Estimates from a network trained on simulations for possibly hypothetical materials (not simulated directly).

rhombohedral Ge₁₂H₁₈N₂O₄ (#146) | ML-r2SCAN+rVV10 | CBM effective mass: 0.99 m0
monoclinic C₁₂H₁₂N₂O₄Se₂ (#15) | ML-r2SCAN+rVV10 | effective mass of holes: 4.5 m0
AlAs/In₀.₅Al₀.₅As₀.₃₇₅P₀.₆₂₅ interface (substrate: In₀.₁₈₇₅Al₀.₈₁₂₅As(001)) | ML-HSE06 with spin–orbit coupling (remark: this method failed a lab check) | conduction band lineup (second layer measured from the first layer): 0.13 eV
Re3B on Si(001) | ML-r2SCAN meta-GGA | specific interfacial energy: 1.51 J/m^2
monoclinic C₈H₁₃Br₂NO (#4) | ML-r2SCAN+rVV10 | effective mass of holes: 8.6 m0
orthorhombic Y₇Al₉Tl₃Co₂ (#62) | ML-DFT (PBEsol) | shear modulus: 54 GPa
cubic La₃Ga₂Al₇(100) surface (#227) | ML-r2SCAN meta-GGA | surface energy σ: 1.06 J/m^2
face-centered cubic platinum, dilute solid solution of zirconium | ML-r2SCAN meta-GGA | E_sol relative to the pure solute element: -4.37 eV
Sc4C3 (I-43d), interstitial H, in the growth that favours it most | ML-r2SCAN with HSE06 band edges (remark: further charges may be stable) | formation energy with the Fermi level at midgap: 1.27 eV
orthorhombic CrS (chromium(II) sulfide) (#60), V_S defect, in the growth that favours it most | ML-r2SCAN+rVV10 with HSE06 band edges (remark: further charges may be stable) | formation energy with the Fermi level at midgap: 2.10 eV
monoclinic Ba₄In₂GeB (#15) | ML-r2SCAN meta-GGA | intraband plasma frequency: 1.55 eV
BaIr4Se8 (C2/m), (112) surface | ML-r2SCAN meta-GGA | surface energy σ: 0.75 J/m^2
triclinic C₁₆H₉MnO₆(111̄) surface (#2) | ML-r2SCAN+rVV10 | E_vac − E_VBM: 5.56 eV
hexagonal ordered CaAs₀.₅P₀.₅(112̄0) surface (#187) | ML-r2SCAN meta-GGA | surface energy σ: 0.80 J/m^2
NaCl(001)–Pt₃Sn(111) interface | ML-r2SCAN+rVV10 (remark: this method failed a lab check) | reversible work per unit area to separate the interface into two free surfaces: 0.42 J/m^2
Th3SiBi2 (P-3m1), Si migration by the vacancy mechanism, path: the easiest | ML-r2SCAN on a learned potential's paths | diffusion energy barrier: 2.41 eV
crystalline Rh₃Pt/Al₂O₃ interface | ML-r2SCAN meta-GGA (remark: a learned potential made the glass; this method failed a lab check) | effective workfunction Φ_eff: 5.28 eV
cubic LiAg₂In (#225) | ML-r2SCAN meta-GGA | ΔEf: -0.22 eV atom⁻¹
Ga₀.₅Al₀.₅As/GaSb₀.₅As₀.₅ interface (substrate: InP(001)) | ML-HSE06 with spin–orbit coupling (remark: this method failed a lab check) | conduction band lineup (second layer measured from the first layer): -0.21 eV
rhombohedral TlAgB₂Cl₈ (#148) | ML-HSE06 hybrid DFT | estimated E_gap: 5.54 eV
trigonal BaTaSbO₆ (#147) | ML-r2SCANh | static dielectric constant: 11.9
Mo2TeSe2S (P3m1) | ML-r2SCAN+rVV10 | estimated E_gap: 0.00 eV
2L-Pt₂TlS₃ | ML-r2SCAN+rVV10 (remark: this method failed a lab check) | energy per unit area required to separate the layers: 0.486 J/m^2
K6Cd5SnSb4 (P1) | ML-HSE06 hybrid DFT | estimated E_gap: 0.87 eV